1. Pa-3 PdAs2(110) on 4H SiC(0001)B, fit 2: ML-r2SCAN+rVV10 (remark: this method failed a lab check) ideal work of separation 2.60 J/m²
2. monoclinic Nb$_{2}$O$_{5}$ (100) on rhombohedral RbPrSe$_{2}$ (10$\bar{1}$1), lattice match 2: ML-r2SCAN+rVV10 (remark: this method failed a lab check) ideal work of separation 0.57 J/m²
3. orthorhombic PbZrO$_{3}$ (001) on cubic KBr (100), lattice match 2: ML-r2SCAN+rVV10 (remark: this method failed a lab check) ideal work of separation 0.73 J/m²
4. cubic RbMnF$_{3}$ (100) on cubic Co$_{2}$MnGa (100): ML-r2SCAN+rVV10 (remark: this method failed a lab check) ideal work of separation 1.93 J/m²
5. Fm-3m TiN(100) on Fm-3m Cu(111), fit 4: ML-r2SCAN+rVV10 (remark: this method failed a lab check) ideal work of separation 1.76 J/m²
6. fcc Au (110) on cubic SrF$_{2}$ (110): ML-r2SCAN+rVV10 (remark: this method failed a lab check) ideal work of separation 0.55 J/m²
7. cubic CaSe (100) on tetragonal Fe$_{2}$B (001): ML-r2SCAN+rVV10 (remark: this method failed a lab check) ideal work of separation 1.32 J/m²
8. orthorhombic Fe$_{3}$C (110) on orthorhombic BaTiO$_{3}$ (100): ML-r2SCAN+rVV10 (remark: this method failed a lab check) ideal work of separation 2.23 J/m²
9. I4/mmm Ca4Bi2O(001) on I41/amd HfSiO4(100): ML-r2SCAN+rVV10 (remark: this method failed a lab check) ideal work of separation 0.81 J/m²
10. Pm-3m Sr3SnO(100) on Pm-3m BaZrO3(100): ML-r2SCAN+rVV10 (remark: this method failed a lab check) ideal work of separation 1.64 J/m²
11. β′-NbRu (111) on cubic ZrIr$_{3}$ (100): ML-r2SCAN+rVV10 (remark: this method failed a lab check) ideal work of separation 5.69 J/m²
12. rhombohedral CdCl$_{2}$ (0001) on orthorhombic CsO (011): ML-r2SCAN+rVV10 (remark: this method failed a lab check) ideal work of separation 0.24 J/m²
13. MAX-phase Ti$_{2}$AlN (0001) on cubic ScAuSn (100): ML-r2SCAN+rVV10 (remark: this method failed a lab check) ideal work of separation 3.21 J/m²
14. face-centered cubic Ag (100) on Ruddlesden-Popper Ba$_{2}$ZrS$_{4}$ (001): ML-r2SCAN+rVV10 (remark: this method failed a lab check) ideal work of separation 0.84 J/m²
15. orthorhombic RuP$_{2}$ (010) on trigonal SiO$_{2}$ (10$\bar{1}$0): ML-r2SCAN+rVV10 (remark: this method failed a lab check) ideal work of separation 2.09 J/m²
16. orthorhombic VB (001) on tetragonal Bi$_{2}$OS$_{2}$ (001): ML-r2SCAN+rVV10 (remark: this method failed a lab check) ideal work of separation 2.28 J/m²
17. face-centered cubic Ag (110) on monoclinic ZnAs$_{2}$ (100): ML-r2SCAN+rVV10 (remark: this method failed a lab check) ideal work of separation 1.13 J/m²
18. monoclinic Ta$_{2}$O$_{5}$ (100) on tetragonal Ba$_{2}$SnO$_{4}$ (001): ML-r2SCAN+rVV10 (remark: this method failed a lab check) ideal work of separation 1.27 J/m²
19. Pm-3m Pd3Sn(110) on F-43m ZnS(100), fit 2: ML-r2SCAN+rVV10 (remark: this method failed a lab check) ideal work of separation 1.80 J/m²
20. tetragonal Zr$_{3}$GeO$_{8}$ (001) on trirutile Bi$_{2}$MgO$_{6}$ (101): ML-r2SCAN+rVV10 (remark: this method failed a lab check) ideal work of separation 1.74 J/m²
21. Pm-3m NiAl(110) on P-3m1 Ba3MgNb2O9(10-12), fit 3: ML-r2SCAN+rVV10 (remark: this method failed a lab check) ideal work of separation 1.23 J/m²
22. Pm-3m YAg(110) on Fd-3m ZrW2(111): ML-r2SCAN+rVV10 (remark: this method failed a lab check) ideal work of separation 3.86 J/m²
23. AlB2-type ThNi$_{2}$ (0001) on hexagonal MoSe$_{2}$ (0001): ML-r2SCAN+rVV10 (remark: this method failed a lab check) ideal work of separation 1.29 J/m²
24. rhombohedral PtTe (0001) on rhombohedral LiPb (11$\bar{2}$0): ML-r2SCAN+rVV10 (remark: this method failed a lab check) ideal work of separation 0.73 J/m²